formula; space group; case; functional; remark; result
K (110)/MoN (101̄0) (δ-MoN structure) interface; -; -; ML-r2SCAN+rVV10; this method failed a lab check; work of separation 1.05 J/m²
SnSiSe₃; P2₁/c; neutral selenium vacancy, Se-rich; ML-r2SCAN+rVV10; -; formation energy 2.00 eV
interface between V₃Ir and Ga₂AsP (110); -; -; ML-r2SCAN with HSE06 band edges; this method failed a lab check; electron barrier 0.99 eV
CuIn₃; P2₁/m; -; ML-r2SCAN; without LO-TO splitting; highest zone-center phonon 178 cm⁻¹
amorphous Nb0.6Sc0.4O1.8N0.2 on monolayer WSe2; -; -; ML-r2SCAN with hybrid band edges; "a learned potential made the glass; this method failed a lab check"; electron barrier 0.00 eV
Hf (0001) [P6₃/mmc]/PtS (101) [P4₂/mmc] junction; -; -; ML-r2SCAN+rVV10; this method failed a lab check; work of separation 3.91 J/m²
MgZn₂Cd₂Se₅ (114) surface; I4̄m2; from the bulk band edges; ML-HSE06; -; ionization energy 6.30 eV
Pb (110)/single-layer InSe contact; -; -; ML-r2SCAN+rVV10; -; unrelaxed work of separation 0.35 J/m²
MgPtWO₆ (0001) surface; P312; -; ML-r2SCAN; -; ionization energy 7.34 eV
Sr₄Ta₃₂Ga₇B (010) surface; C2/m; -; ML-r2SCAN; -; work function 3.18 eV
Mn4Be6V3Ni2N13; C2/c; (110) surface, from the bulk band edges; ML-r2SCAN; -; ionization energy 4.24 eV
CsKMnCl₄; P2₁/m; -; ML-r2SCAN+rVV10; -; electron effective mass 0.59 electron masses
SrAs2S4; Cc; -; ML-HSE06; -; predicted band gap 2.51 eV
Ni₂Cu; P2₁; -; ML-r2SCAN+D4; -; predicted band gap 0.00 eV
La₂Tb₈Se₁₁S; Cmcm; -; ML-HSE06; 4f levels left out; predicted band gap 0.00 eV
Sc3Lu2S2; C2/m; (001) surface; ML-r2SCAN; -; work function 3.23 eV
Cu(CO)(HSO₄); P2₁/c; -; ML-r2SCAN+rVV10; without LO-TO splitting; highest zone-center phonon 3481 cm⁻¹
Sr3La6HfTi2O18; P-1; -; ML-r2SCAN; -; static dielectric constant 32.6
Sr₂CdCu; P2₁/m; -; ML-r2SCAN; -; phonon-limited resistivity at 300 K 25.2 μΩ cm
Y₆Au₂N; P2₁/c; -; ML-r2SCAN; -; formation energy -0.89 eV per atom
glassy arsenic-antimony-tellurium-selenium (25 at.% As, 6 at.% Sb, 54 at.% Te and 15 at.% Se); -; -; ML-r2SCAN with HSE06's shift; "a learned potential made the glass; this method failed a lab check"; predicted Tauc gap 0.73 eV
ordered HgTe₀.₅S₀.₅ (112̄0) surface; R3m; -; ML-r2SCAN; -; surface energy 0.14 J/m²
MgRh₆Ru; Fm3̄m; -; ML-r2SCAN; -; predicted band gap 0.00 eV
AgZn on F-terminated diamond(110); -; -; ML-r2SCAN; -; interface energy -4.04 J/m²